Estimates, from a fitted model

For each compound: ML-estimated thermal conductivity [W/(m K)]; ML-estimated bulk modulus [GPa]
Hg0.98Be0.02O = 2.15 49.2
CdTeAgF = 0.74 54
LaB3F12 (R-3c) = 2.70 33.0
Ru5Ho3O12 = 5.0 182
CdNi2 = 34.7 140
ZnCs6S4 (P63mc) = 0.59 18.6
Bi2SrO4 = 1.76 26.5
MgSnS2 = 1.77 46.8
RbK5Te3 (P42/mnm) = 1.58 14.1
LiP2 = 3.42 37.4
ZrAs1.5423Sb0.0477Se0.39 = 4.18 115
Zn2Rb7H11 = 1.60 12.6
Fe5Y3S12 = 2.91 63
YBeBi = 7.7 72
SnSe1.2S0.8 (P-3m1) = 4.08 32.2
Sr4SiSn3 = 2.92 38.5
Li0.89Ag0.11InSe2 = 2.27 35.1
MnNiAs = 7.7 99
RhTiEuBaO6 = 3.02 158
SnSc2Te = 14.2 60
BiCuSeCl2 = 0.82 41.2
Zr3Sb4Pd3 = 2.97 116
HoGdO3 = 2.40 148
Co3Hf3Sb4 = 4.66 131